Neither calculated nor measured, every value below is a machine-learned model's estimate of what the named method would find. Some random noise has been added.

The estimated HSE06 prediction for the total cluster binding energy of the Ga2N2V cluster in Si (Fd-3m) (remark: all defects neutral) is about 7.0 eV.
We consider a single Ga2V defect in Si (Fd-3m) with a single Co interstitial attached, for which the estimated HSE06 attachment energy (one extra neutral interstitial joining a neutral cluster, positive if bound) is 2.48 eV.
The estimated r2SCAN number for the interfacial segregation energy (energy at the preferred interface site, taking the semiconductor interior as zero) of an extra Nb atom between lattice sites sitting between the ScPt3 (relaxed from COD 1523300) film and the Si(001) surface (remark: an idealized interface) is -2.58 eV.
The table lists the estimated HSE06 pair binding energy (neutral charge states, negative if unbound) for a single Sc atom replacing Si in the first coordination shell of a single Au atom replacing Si in SiGe as about 0.6 eV.
The estimated HSE06 result for the neutral-pair binding energy (positive when the pair is more stable than its separate neutral parts) of As on the Hf sublattice next to C at an interstitial site in monoclinic HfO2 is 4.17 eV.
At the estimated HSE06 level, the pair stabilization energy (energy saved by combining two neutral defects into a neutral complex) for monoclinic ZrO2 with an interstitial Sc atom sitting right next to a single Au interstitial is 1.7 eV.
For a system consisting of substitutional Ba immediately neighbouring an extra Ag atom between lattice sites in Si (Fd-3m) (remark: all defects neutral), the estimated HSE06 pair binding energy is 2.6 eV.
For reference, the estimated HSE06 trap binding energy (last interstitial only, all species neutral, positive if trapped) for Sc at an interstitial site held at a complex of one vacancy and three Ge on adjoining lattice sites in silicon is 3.34 eV.
The estimated HSE06 number for the trap binding energy (last interstitial only, all species neutral, positive if trapped) of a single Cr interstitial held at a complex of one vacancy and one Bi on adjoining lattice sites in germanium is about 2.55 eV.
The predicted neutral-pair binding energy for the 1NN complex of C at an interstitial site with one La atom in place of a host Mg atom in MgO (Fm-3m), using estimated HSE06, is 4.78 eV.
The short answer is that the estimated r2SCAN segregation energy (dopant energy at the best interface site minus that inside the semiconductor) for the Mg-on-Si substitution at the interface of Cr3Ga on Si(001) (remark: an idealized interface) is about -2.8 eV.
We consider Er5Si3 on Si(001) with one C atom in an interstitial position at the interface (remark: an idealized interface), for which the estimated r2SCAN segregation energy per dopant atom is -2.9 eV.
When a pair of adjacent defects in bulk 2H-WSe2 comprising the C interstitial and the Zr interstitial is treated with estimated HSE06, the neutral binding energy (referenced to the two isolated neutral defects, positive if pairing is favoured) is 2.5 eV.
